Rough figures, taken from calculations and perturbed at random.

Approximate HSE06 puts the pair binding energy for neutral pair from neutral constituents (isolated defects minus complex) for Al on Si's site next to Ti on Si's site in 4H-SiC (P63mc) (remark: a level of Al_Si(0) may be missing) at 0.2 eV.
Using approximate HSE06+SOC, we find that the segregation energy relative to the bulk for Se for Ge in plane 5 (site 3, with 1 Ge and 3 Si as neighbours) at a contact of amorphous Ti0.50(Si,Ge)0.50 on Si0.5Ge0.5, sample 4 is about -0.48 eV.
Method: approximate r2SCAN; property: solute segregation energy at the strongest trapping site; structure: B solute in Al at 600 K; value: -0.64 eV.
According to approximate HSE06+SOC, the segregation energy relative to the bulk for Si-site B at the junction of amorphous Ni$_{0.50}$Si$_{0.50}$ with Si (sample no. 3, layer 1, site no. 2, local environment: 1 Ni, 3 Si) equals 0.2 eV.
The approximate r2SCAN prediction for the pair binding energy for (B$_{Ga}$-Zn$_{Ga}$)$^{0}$ formed from B$_{Ga}^{0}$ + Zn$_{Ga}^{0}$ (isolated defects minus complex) of a B-on-Ga substitution adjacent to a Zn-on-Ga substitution (B$_{Ga}$–Zn$_{Ga}$) in wurtzite GaN is 0.2 eV.
For migration of the Ge$_{Si}$–V$_{Si}$ pair in Si (#227, diamond-cubic, net charge 0), approximate HSE06 gives the energy of the highest-lying transition state in which the impurity atom moves as 0.09 eV.
We report the approximate PBE0 transition level ε(0/+) measured from the VBM for a F-on-O substitution adjacent to an O vacancy (F$_{O}$–V$_{O}$) in monoclinic ZrO$_2$ (#14) as 5.21 eV.
In this work, the pair binding energy for (N$_{O}$-Si$_{Hf}$)$^{2-}$ formed from N$_{O}^{-}$ + Si$_{Hf}^{-}$ (isolated defects minus complex) for a N-on-O substitution adjacent to a Si-on-Hf substitution (N$_{O}$–Si$_{Hf}$) in monoclinic HfO$_2$ (remark: some electrons of N_O–Si_Hf(-2) may be the host's own) at the approximate r2SCAN level is about -0.31 eV.
Evaluating the ΔE$_c$ (Bi$_2$Se$_3$ relative to SnSe$_2$) for a Bi$_2$Se$_3$/SnSe$_2$ heterobilayer with approximate r²SCAN+rVV10 with HSE06 band edges gives about -0.20 eV.
In the case of a CaGe/6H-SiC(000$\bar{1}$) Schottky junction (remark: this method failed its lab check), the E$_c$ − E$_F$ at the interface from approximate r²SCAN with HSE06 band edges is 2.14 eV.
With approximate r2SCAN, the migration energy (E$_m$) for three-dimensional transport for vacancy-mediated vanadium diffusion on the Co sublattice in CoSi$_2$ (#225, fluorite-type) (remark: The search reached its limit of time before it had tried every likely hop, so a lower path is likelier than usual) is 2.63 eV.
Turning to interstitial Ti diffusion in LaAlO$_3$ (#167, rhombohedral, doubly positive) (remark: At the highest saddle the closed shell isn't the lowest electronic state; If the spin changes on the way, to 2 unpaired electrons, the barrier in r2SCAN could be as low as 0.64 eV; If the spin changes on the way, to 2 unpaired electrons, the barrier in HSE06 could be as low as 0.59 eV), the approximate r2SCAN migration barrier ΔE$_m$ in all three dimensions (upper limit) amounts to about 1.30 eV.
According to approximate r²SCAN+rVV10 with HSE06 band edges, the ΔE$_v$ (WSe$_2$ relative to GaS) for a GaS/WSe$_2$ heterobilayer (remark: this method failed a lab check: barrier for holes) equals 1.5 eV.
Based on approximate HSE06, the pair binding energy for neutral pair from neutral constituents (isolated defects minus complex) for Al on Hf's site next to interstitial F in monoclinic HfO2 (P21/c) (remark: Al_Hf–F_i(0) can rearrange into a lower defect; Al_Hf–F_i can rearrange into a lower defect; the host may rearrange around F_i(0); F_i can rearrange into a lower defect) is estimated at about 1.78 eV.
The approximate HSE06 result for the partition energy ΔE$_{part}$ (in Ge relative to in Si) of the Na interstitial at the interface between Ge and the Si(001) substrate (1.69 x 10^14 cm^-2) is -0.18 eV.
For reference, the approximate r²SCAN+rVV10 with HSE06 band edges ΔE$_v$ (ZrSSe relative to YOBr) for an YOBr/ZrSSe heterobilayer (remark: this method failed a lab check: barrier for holes) is 1.73 eV.
